Formula, Space group, Case, Method, Remark, Result
yttrium titanium tantalate, P-3, "diffusion of interstitial Y, ion charge: 2, path: the easiest", ML-HSE06 on a learned potential's paths, -, migration energy barrier 2.08 eV
amorphous Ga86N14 at 2.289 g/cm³, -, -, ML-r2SCAN+rVV10, a learned potential made the glass, elastic modulus 95 GPa
InO6Rb2Ru, Fm-3m, -, ML-r²SCAN, -, plasma energy 1.41 eV
PtIn2 on 6H-SiC(0001), -, -, ML-r²SCAN, -, interface energy 1.74 J/m^2
Ge0.90625Sn0.09375/Al0.9375Ga0.0625As0.6875P0.3125 on GaAs(001), -, -, ML-HSE06+SOC, this method failed a lab check, conduction-band offset (Al0.9375Ga0.0625As0.6875P0.3125 minus Ge0.90625Sn0.09375) -0.05 eV
Ba3GaSb3, Cmce, "(0 0 1) facet, from the bulk band edges", ML-HSE, -, VBM depth below vacuum 3.31 eV
Ba3Bi4Se12, Im-3m, (211) surface, ML-r2SCAN+rVV10, -, E_vac − EF 4.69 eV
Ni(111) on ZnGa2O4(001) (spinel structure), -, -, ML-r2SCAN+rVV10, this method failed a lab check, work of separation 1.46 J/m^2
S6Si2Zr, P2_1/c, -, ML-r²SCAN, without LO-TO splitting, top zone-centre optical mode 591 cm⁻¹
B3O4P3Se8, P2_13, "(1 0 0) facet, from the bulk band edges", ML-r2SCAN+rVV10, -, VBM depth below vacuum 6.35 eV
Ba3Be2In10O30Ti5, P3, -, ML-HSE, -, predicted bandgap 4.04 eV
Ga7InIr32Sr8, P3m1, -, ML-r²SCAN, -, predicted bandgap 0.00 eV
ClLi2O6Sc, R3, O vacancy, ML-DD-RSH-CAM, further charges may be stable, (+1/0) thermodynamic transition level above the valence band edge 3.15 eV
Ta(110) on SnO2(100) (rutile structure), -, -, ML-r2SCAN+rVV10 with HSE06 band edges, -, barrier height ΦBn -0.48 eV
Ba3GeS5, Pm, -, ML-r2SCAN+rVV10, -, effective mass of holes 1.28 m0
amorphous Si84B10Ba6 oxynitride with 10% N, -, -, ML-r2SCAN+rVV10, a learned potential made the glass, dens. 2.51 g/cm³
silver oxide, P6_3/m, -, ML-r²SCAN, -, resistivity ρ at 300 K 52 uOhm cm
SSe2Zn3, Cc, -, ML-r²SCAN, -, modulus of rigidity (G) 32.0 GPa
CFe3Sn, Pm-3m, (2 2 1) facet, ML-r²SCAN, -, surface energy per unit area 1.51 J/m^2
W, Pm-3n, dilute Ag solute, ML-r²SCAN, -, solution enthalpy referenced to the pure solute element 2.36 eV
DyHf2Nb2CrSi12, P4/mmm, -, "ML-r2SCAN, from the Fermi surface", -, average plasma frequency 3.10 eV
CuMnPo2, Pna21, (010) surface, ML-r²SCAN, -, surface energy per unit area 0.21 J/m^2
Ca(111) on top of Pt2Si(101) (ThH2 type), -, -, ML-r2SCAN+rVV10, this method failed a lab check, work of separation 2.78 J/m^2
amorphous Ge55As29Se16, -, -, ML-r2SCAN+rVV10, a learned potential made the glass, elastic modulus 50.9 GPa